{"formula": "Zr3SnO8", "sg": "P-1", "xc": "ML-r2SCAN+D4", "energy of formation [eV per atom]": -3.28}
{"formula": "Y2Tm4Ge9", "sg": "P31m", "xc": "ML-r2SCAN", "resistivity at 300 K [μΩ cm]": 64}
{"formula": "LaMgAu4Zn2", "sg": "R-3m", "xc": "ML-r2SCAN", "bulk modulus [GPa]": 90}
{"formula": "LaTa3O9", "sg": "C2/m", "case": "Mg on La's site, in the growth that favours it most", "xc": "ML-r2SCAN with HSE06 band edges", "remark": "further charges may be stable", "formation energy with Fermi level in mid gap [eV]": 1.92}
{"formula": "InAs0.3125P0.6875/Al0.3125Ga0.6875As0.75Sb0.25 on In0.0625Ga0.9375As(001)", "xc": "ML-HSE06 with spin–orbit coupling", "remark": "this method failed a lab check", "hole barrier from the first layer into the second [eV]": -0.28}
{"formula": "tetragonal bismuth oxyiodide (001) on top of cubic KHgF3(110)", "xc": "ML-r2SCAN+rVV10 with HSE06 band edges", "valence offset (film less substrate) [eV]": -0.21}
{"formula": "DyCuAl4", "sg": "I4/mmm", "xc": "ML-r2SCAN", "resistivity at 300 K [μΩ cm]": 12.9}
{"formula": "glassy In4Se96 (at.%)", "xc": "ML-r2SCAN with HSE06's shift", "remark": "a learned potential made the glass; this method failed a lab check", "estimated Tauc gap [eV]": 1.39}
{"formula": "Ba2NiHfO6", "sg": "P-3m1", "case": "neutral V_O, O-rich", "xc": "ML-r2SCAN+U", "defect formation energy [eV]": 1.73}
{"formula": "Ta2Nb2N3S2", "sg": "R-3m", "xc": "ML-r2SCAN+D4", "estimated band gap [eV]": 0.00}
{"formula": "Ba2Ra(NdO3)2", "sg": "C2/m", "case": "V_O", "xc": "ML-HSE06", "remark": "further charges may be stable; 4f levels left out", "transition level above valence band (+1/0) [eV]": 3.85}
{"formula": "Y3NbO7(011) surface", "sg": "C2221", "xc": "ML-r2SCAN", "ionization potential [eV]": 6.38}
{"formula": "NH4NaSO4", "sg": "Pna21", "xc": "ML-r2SCAN", "mean electron mass [electron masses]": 0.54}
{"formula": "ruthenium dioxide (110)/single-layer gallium telluride junction", "xc": "ML-r2SCAN+rVV10 with HSE06 band edges", "remark": "this method failed a lab check", "electron barrier [eV]": 1.40}
{"formula": "glassy (HfO2)0.541(SiO2)0.378(Al2O3)0.081", "xc": "ML-r2SCAN+rVV10", "remark": "a learned potential made the glass", "density [g/cm³]": 5.99}
{"formula": "CsY3F10", "sg": "Fm-3m", "case": "(111) surface, from the bulk band edges", "xc": "ML-r2SCAN", "ionization potential [eV]": 8.76}
{"formula": "Ni2AgAl6", "sg": "C2/m", "xc": "ML-r2SCAN", "plasma frequency [eV]": 5.31}
{"formula": "AlY2Ga3O9(11-20) surface", "sg": "P63cm", "xc": "ML-r2SCAN", "ionization potential [eV]": 6.26}
{"formula": "B2NbPd", "sg": "Fm-3m", "case": "(111) surface", "xc": "ML-r2SCAN+rVV10", "work function [eV]": 4.88}
{"formula": "crystalline Hf3Ru on amorphous ZrO2 with 7 O/nm² between them", "xc": "ML-r2SCAN", "remark": "a learned potential made the glass", "unrelaxed work of separation [J/m²]": 3.85}
{"formula": "CoPt2As4", "sg": "C2/m", "xc": "ML-r2SCAN", "energy of formation [eV per atom]": -0.33}
{"formula": "glassy (B2O3)0.234(Al2O3)0.226(ZnO)0.394(CaO)0.146", "xc": "ML-r2SCAN+rVV10", "remark": "a learned potential made the glass", "formation energy [eV/atom]": -2.62}
{"formula": "SrTaAsO6", "sg": "P312", "case": "migration of the tantalum vacancy, ion charge: 2, path: the easiest", "xc": "ML-HSE06 on a learned potential's paths", "migration barrier [eV]": 2.34}
{"formula": "Dy2MoO6 (dysprosium oxymolybdate)", "sg": "C2/c", "xc": "ML-r2SCAN", "mean electron mass [electron masses]": 8.2}
{"formula": "NaRaAs", "sg": "F-43m", "xc": "ML-r2SCAN, quasi-harmonic to first order", "mean linear thermal expansion at 300 K by r2SCAN [10⁻⁶/K]": 19.9}
{"formula": "Np2Ga2SiO8", "sg": "C2/m", "xc": "ML-r2SCANh", "energy of formation [eV per atom]": -2.91}
{"formula": "ScIn2(101) surface", "sg": "I41/amd", "xc": "ML-r2SCAN", "surface energy [J/m²]": 0.97}
{"formula": "Cd0.625Zn0.0625Mg0.3125S–Al0.9375Ga0.0625As0.8125Sb0.1875 heterointerface, (001) orientation, at the in-plane lattice constant of CdS", "xc": "ML-HSE06 with spin–orbit coupling", "remark": "this method failed a lab check", "hole barrier from the first layer into the second [eV]": -1.59}
{"formula": "Gd2Ru2Ag", "sg": "P4/mbm", "xc": "ML-r2SCAN", "bulk modulus [GPa]": 103}
{"formula": "AlAs0.9375Sb0.0625–GaP0.375Sb0.625 heterointerface, (001) orientation, at the in-plane lattice constant of InP", "xc": "ML-HSE06 with spin–orbit coupling", "remark": "this method failed a lab check", "hole barrier from the first layer into the second [eV]": -0.74}
{"formula": "Sc4Ag2Pd3Au3(110) surface", "sg": "P4mm", "xc": "ML-r2SCAN", "work function [eV]": 4.08}
{"formula": "PYS4", "sg": "C2/m", "xc": "ML-r2SCAN+rVV10", "hole mass [m_e]": 1.68}